# Approximate values from a learned model for real and hypothetical materials (not calculations)

| formula | symmetry | theory | shear modulus [GPa] |
|---|---|---|---|
| orthorhombic Ga4O3(AsO4)2 | Pnma | ML-r2SCAN+rVV10 | 49 |
| monoclinic Lu4Re6Sn9 | Cm | ML-r2SCAN meta-GGA | 66 |
| tetragonal BaMg13Sc6Rh4 | I4/mmm | ML-r2SCAN meta-GGA | 26.0 |
| hexagonal Nb12Sb7S21 | P6122 | ML-r2SCAN meta-GGA | 50 |
| monoclinic NbMoS3 | P21/m | ML-r2SCAN meta-GGA | 60 |
| triclinic Hf2InN | P1 | ML-DFT (PBEsol) | 82 |
| monoclinic Ca3La5B2N9 | P21/c | ML-r2SCAN+rVV10 | 51 |
| cubic Ba2PbZrO6 | Fm-3m | ML-r2SCAN meta-GGA | 82 |
| YNi3 | R-3m | ML-r2SCAN meta-GGA | 61 |
| tetragonal SrNi4Si2 | P42/mnm | ML-r2SCAN meta-GGA | 60 |
| monoclinic PrBi4Rh3O12 | C2/m | ML-r2SCAN+U | 54 |
| monoclinic Ba3Au2Al2O5 | P21 | ML-r2SCAN meta-GGA | 25.9 |
| monoclinic Fe5MnV2O8 | Pm | ML-r2SCAN+U | 61 |
| cubic Zr8Zn4GaMo | I-43m | ML-r2SCAN meta-GGA | 41.9 |
| orthorhombic Sc6Cr4C5Se3 | Cmcm | ML-r2SCAN meta-GGA | 79 |
| tetragonal SrNi2N2 | I41/amd | ML-r2SCAN meta-GGA | 33.7 |
| Y2PtGeH | Amm2 | ML-r2SCAN meta-GGA | 53 |
| Nb3Mo6SN3 | P1 | ML-DFT-LDA | 130 |
| tetragonal Ti3Ge4Mo5 | P4mm | ML-r2SCAN meta-GGA | 98 |
| Mg3TaP3F | Pm-3m | ML-r2SCAN meta-GGA | 47.5 |
| Ba5Bi2Sb | Pbam | ML-r2SCAN+rVV10 | 15.2 |
| hexagonal ZnGe2Sb2Ir5RuRh5 | P63mc | ML-r2SCAN+rVV10 | 89 |
| tetragonal Nb4Ru5Al | P4/mmm | ML-DFT (PBEsol) | 78 |
| triclinic ZrO(NO3)2 | P-1 | ML-r2SCAN+rVV10 | 10.7 |